Estimates for ideal, clean interfaces

With ML-r2SCAN+rVV10, we obtain for tetragonal Si3Ge(110) [diamond structure (100)] with an orthorhombic LaFeO3(100) overlayer an ideal work of separation of 1.7 J/m^2.
With ML-r2SCAN+rVV10, we obtain for a Cr(110) coating on Ni2B(101) (CuAl2 type) (remark: this method has passed no lab check, and failed one on pairs that react) an ideal work of separation of 4.6 J/m^2.
Calculations on orthorhombic RuSb2(110) with a cubic YSb(100) overlayer with ML-r2SCAN+rVV10 (remark: this method failed a lab check: work of separation) yield an ideal work of separation of 0.8 J/m^2.
With ML-r2SCAN+rVV10, we obtain for hexagonal Pt2Si3(0001) with a cubic VN(100) overlayer an ideal work of separation of 1.6 J/m^2.
With ML-r2SCAN+rVV10, we obtain for trigonal NiTe2(0001) with a tetragonal Zr2Ni(101) overlayer an ideal work of separation of 2.7 J/m^2.
With ML-r2SCAN+rVV10, we obtain for Cmc21 MoP2(010) on C2/c LaNbO4(110) (remark: this method failed a lab check: work of separation) an ideal work of separation of 0.7 J/m^2.
With ML-r2SCAN+rVV10, we obtain for Pm-3m TiIr3(110) on Fd-3m ZnAl2O4(110) (remark: this method failed a lab check: work of separation) an ideal work of separation of 2.3 J/m^2.
Calculations on cubic CoGa(110) with a tetragonal Zr9S2(101) overlayer with ML-r2SCAN+rVV10 yield an ideal work of separation of 3.4 J/m^2.
With ML-r2SCAN+rVV10, we obtain for bcc V(100) with a bcc Li(100) overlayer an ideal work of separation of 1.7 J/m^2.
With ML-r2SCAN+rVV10, we obtain for orthorhombic CrSBr(001) with a MAX-phase Ti2GaN(10-11) overlayer (remark: this method failed a lab check: work of separation) an ideal work of separation of 0.4 J/m^2.
With ML-r2SCAN+rVV10, we obtain for cubic MgPd(100) with a MAX-phase Ti2GaN(10-10) overlayer an ideal work of separation of 2.1 J/m^2.
Calculations on rock-salt TbTe(100) with an orthorhombic Cu3Ge(100) overlayer with ML-r2SCAN+rVV10 yield an ideal work of separation of 1.3 J/m^2.
With ML-r2SCAN+rVV10, we obtain for B2 VTc(100) with a cubic LaMg2(111) overlayer an ideal work of separation of 3.2 J/m^2.
With ML-r2SCAN+rVV10, we obtain for orthorhombic La3TaO7(001) with a C49 ZrSi2(021) overlayer (remark: this method failed a lab check: work of separation) an ideal work of separation of 1.1 J/m^2.
Calculations on cubic RbCl(110) with a fcc Pd(100) overlayer with ML-r2SCAN+rVV10 (remark: this method failed a lab check: work of separation) yield an ideal work of separation of 0.6 J/m^2.
Calculations on hexagonal Co(10-11) with an α-MoB(001) overlayer with ML-r2SCAN+rVV10 yield an ideal work of separation of 5.4 J/m^2.